Output of a DFT surrogate for real and hypothetical materials (not first-principles results)

With ML-r²SCAN+U+rVV10, we obtain for NiSeF$_{2}$ in R-3m a spin polarisation of current of 3 %.

With ML-r2SCAN, we obtain for Fe$_{2}$In in I4/mmm a spin polarisation of current of 70 %.

With ML-r2SCAN, we obtain for Mo$_{2}$Ce$_{2}$Ge$_{2}$P in C2/m a spin polarisation of current of -25 %.

With ML-r2SCAN, we obtain for Ru$_{9}$Ag$_{3}$AcLiN$_{4}$ in Pm-3m a spin polarisation of current of 2 %.

Calculations on Al$_{8}$Ir$_{3}$Yb$_{3}$ in Immm with ML-r2SCAN yield a spin polarisation of current of 19 %.

Calculations on Ga$_{3}$Mg$_{12}$Fe in P4/mmm with ML-r2SCAN yield a spin polarisation of current of 28 %.

With ML-r2SCAN, we obtain for NiCo$_{3}$Si$_{4}$ in I4/mmm a spin polarisation of current of 30 %.

With ML-r2SCAN, we obtain for CaCoFe in Pnma a spin polarisation of current of 49 %.

With ML-r2SCAN, we obtain for RuTiCa$_{2}$O$_{6}$ in P2$_{1}$/c a spin polarisation of current of -100 %.

With ML-r²SCAN+rVV10, we obtain for Cr$_{2}$ZnTe$_{4}$ in Fd-3m a spin polarisation of current of 39 %.

With ML-r2SCAN, we obtain for Pt$_{4}$Pd$_{8}$Mo$_{2}$Ni$_{9}$Zn$_{4}$ in C2/m a spin polarisation of current of 25 %.

With ML-r2SCAN, we obtain for CoGa$_{8}$Zn$_{13}$Al$_{6}$ in Amm2 a spin polarisation of current of 14 %.

Calculations on Cr$_{2}$B$_{5}$Ir in Pcca with ML-r2SCAN yield a spin polarisation of current of -3 %.

With ML-r2SCAN, we obtain for CuFeTcZr in R3m a spin polarisation of current of 8 %.

With ML-r2SCAN, we obtain for RuGdB$_{2}$ in Pnma a spin polarisation of current of -5 %.

Calculations on AlFe$_{4}$Ca in F-43m with ML-r2SCAN yield a spin polarisation of current of 61 %.